Formula, Space group, System, Method, Result
Si2Te3, P6122, (0001) surface, ML-r2SCAN, r2SCAN-calculated hydrogen adsorption energy ΔE_H 0.7 eV
Mg5Ni2Ga12(100) surface, Cmmm, -, ML-RPBE, O adsorption energy (RPBE) -0.9 eV
Rb4Cu6O5(21-30) surface, P63/m, -, an ML model of the study of adsorption in HSE06+D4 (starting from r2SCAN's structures), HSE06-D4 adsorption energy of H2O -0.9 eV
YNiPt6(111) surface, Fm-3m, -, an ML model of the study of adsorption in HSE06+D4 (starting from r2SCAN+rVV10's structures), HSE06-D4 adsorption energy of CO -2.3 eV